A Sc dopant on a Bi site (Sc_{Bi}) in BiSbO4 (bismuth antimonate) (No. 14) (in the growth that favours it most) was studied in ML-r2SCAN with HSE06 band edges (remark: further charges may be stable), where its formation energy (E_F = E_g/2) equals 1.03 eV.
H at an interstitial site (H_{i}) in Cu2SiS3 (No. 9) (in the growth that favours it most) was studied in ML-r2SCAN with HSE06 band edges (remark: further charges may be stable), where its formation energy (E_F = E_g/2) equals 1.61 eV.
Within an ML model of the study of a defect (r2SCAN, against HSE06's band edges), a Ti dopant on a Sn site (Ti_{Sn}) in Be2Sn2AsP3 (No. 5) (remark: further charges may be stable) is found to have a defect formation energy for a midgap Fermi level, minimized over the allowed atomic chemical potentials of 1.54 eV.
Cl at an interstitial site (Cl_{i}) in Mg2CdSe3 (No. 9) was studied in an ML model of the study of a defect (r2SCAN+rVV10, against HSE06's band edges) (remark: further charges may be stable), where its defect formation energy for a midgap Fermi level, minimized over the allowed atomic chemical potentials equals 2.09 eV.
Antisite Ge on the Fe sublattice (Ge_{Fe}) in Fe2GeS3 (No. 44) (in the growth that favours it most) was studied in ML-r2SCAN with HSE06 band edges (remark: further charges may be stable), where its formation energy (E_F = E_g/2) equals 0.89 eV.
Within ML-r2SCAN with HSE06 band edges, a Gd dopant on a Sr site (Gd_{Sr}) in Sr6ScAl(BO3)6 (No. 148) (in the growth that favours it most) (remark: further charges may be stable) is found to have a formation energy (E_F = E_g/2) of -0.56 eV.
Within ML-r2SCAN with HSE06 band edges, Zn on Bi's site in SrLi4CaGa2Bi4 (P2) (in the growth that favours it most) (remark: further charges may be stable) is found to have a formation energy (E_F = E_g/2) of 1.41 eV.
H at an interstitial site (H_{i}) in AgInW2O8 (silver indium tungstate) (No. 13) (in the growth that favours it most) was studied in ML-r2SCAN with HSE06 band edges (remark: further charges may be stable), where its formation energy (E_F = E_g/2) equals 0.87 eV.
H at an interstitial site (H_{i}) in Cu2CdSnSe2S2 (No. 5) was studied in an ML model of the study of a defect (r2SCAN, against HSE06's band edges) (remark: further charges may be stable), where its defect formation energy for a midgap Fermi level, minimized over the allowed atomic chemical potentials equals 1.29 eV.
Within ML-r2SCAN with HSE06 band edges, Ru on Sb's site in ZnSb2O4 (P42/mbc) (in the growth that favours it most) (remark: further charges may be stable) is found to have a formation energy (E_F = E_g/2) of 2.62 eV.
Within ML-r2SCAN with HSE06 band edges, Al on Si's site in Ba3CaSi2 (Ibam) (in the growth that favours it most) (remark: further charges may be stable) is found to have a formation energy (E_F = E_g/2) of 0.68 eV.
A vanadium dopant on a Mg site in cotunnite-type magnesium hydride (in the growth that favours it most) was studied in ML-r2SCAN with HSE06 band edges (remark: further charges may be stable), where its formation energy (E_F = E_g/2) equals 1.54 eV.
Within an ML model of the study of a defect (r2SCAN+rVV10, against HSE06's band edges), In on Zn's site in CdZnTe2 (I-42d) (remark: further charges may be stable) is found to have a defect formation energy for a midgap Fermi level, minimized over the allowed atomic chemical potentials of 0.17 eV.
Within ML-r2SCAN+rVV10 with HSE06 band edges, Bi replacing Al in Al1 P1 S4 (P-42c) (optimal growth conditions for forming the defect) (remark: further charges may be stable) is found to have a formation energy (E_F = E_g/2) of 0.88 eV.
Within ML-r2SCAN with HSE06 band edges, a La dopant on a Ca site (La_{Ca}) in Ca3BiN (No. 221) (in the growth that favours it most) (remark: further charges may be stable) is found to have a formation energy (E_F = E_g/2) of -0.35 eV.
Within an ML model of the study of a defect (r2SCAN, against HSE06's band edges, with one trapped carrier's self-interaction removed), a Cl dopant on a S site (Cl_{S}) in spinel zinc thioaluminate (remark: further charges may be stable) is found to have a defect formation energy for a midgap Fermi level, minimized over the allowed atomic chemical potentials of 0.01 eV.
H at an interstitial site (H_{i}) in Sb12As3PS24 (No. 2) was studied in an ML model of the study of a defect (r2SCAN+rVV10, against HSE06's band edges) (remark: further charges may be stable), where its defect formation energy for a midgap Fermi level, minimized over the allowed atomic chemical potentials equals 0.74 eV.
A Mg dopant on an Y site (Mg_{Y}) in CaY2O4 (No. 227) was studied in an ML model of the study of a defect (r2SCAN, against HSE06's band edges, with one trapped carrier's self-interaction removed) (remark: further charges may be stable), where its defect formation energy for a midgap Fermi level, minimized over the allowed atomic chemical potentials equals 0.58 eV.
A Ta vacancy (V_{Ta}) in Tl2Ta3NbO11 (No. 164) (in the growth that favours it most) was studied in ML-r2SCAN with HSE06 band edges (remark: further charges may be stable), where its formation energy (E_F = E_g/2) equals 3.79 eV.
Within ML-r2SCAN with HSE06 band edges, a Pt dopant on a Ga site (Pt_{Ga}) in Sr5Ga6O14 (No. 36) (in the growth that favours it most) (remark: further charges may be stable) is found to have a formation energy (E_F = E_g/2) of 1.92 eV.
Within ML-r2SCAN with HSE06 band edges, a Li dopant on a Zn site (Li_{Zn}) in Zn2Sn2AsP3 (No. 5) (in the growth that favours it most) (remark: further charges may be stable) is found to have a formation energy (E_F = E_g/2) of 0.43 eV.
Within ML-r2SCAN with HSE06 band edges, a N dopant on a S site (N_{S}) in BaCu2SnS4 (CBTS) (No. 152) (in the growth that favours it most) (remark: further charges may be stable) is found to have a formation energy (E_F = E_g/2) of 2.94 eV.
Within ML-r2SCAN with HSE06 band edges, an As dopant on a P site (As_{P}) in IrSbP (No. 14) (in the growth that favours it most) (remark: further charges may be stable) is found to have a formation energy (E_F = E_g/2) of 0.08 eV.
H at an interstitial site (H_{i}) in Al2CS (No. 115) (in the growth that favours it most) was studied in ML-r2SCAN with HSE06 band edges (remark: further charges may be stable), where its formation energy (E_F = E_g/2) equals 0.21 eV.